Properties predicted by machine learning (not calculations).

[ML-r²SCAN] a-SiO2/a-HfO2 (oxide layer: 75% Yb + 25% Pr) (remark: a learned potential made the glass; this method failed a lab check; the HfO2 is largely crystalline): threshold voltage shift = -0.359 V
[ML-r²SCAN] a-SiO2/a-HfO2 (oxide layer: 50% Ga + 50% Pr) (remark: a learned potential made the glass; this method failed a lab check; the HfO2 is largely crystalline): threshold voltage shift = -0.331 V